# Properties predicted by machine learning for known or invented materials (not calculations)

tetragonal NbPt<sub>9</sub>Te<sub>2</sub> in No. 123
functional: ML-r2SCAN meta-GGA
lightness in the CIE L*a*b* color space: 80.4

orthorhombic Mg<sub>3</sub>Pd<sub>2</sub>Rh<sub>2</sub> in No. 65
functional: ML-r2SCAN meta-GGA
LSPR quality factor −ε′/ε″ (λ = 633 nm): 0.43

MnGe2F6 in P21/c
functional: ML-r2SCAN+U
ω<sub>LO</sub>,max at Γ: 575 1/cm

tetragonal Cs<sub>2</sub>TiMoN<sub>4</sub> in No. 82
functional: ML-r2SCAN meta-GGA
electron m* (∥ c): 0.98 m_0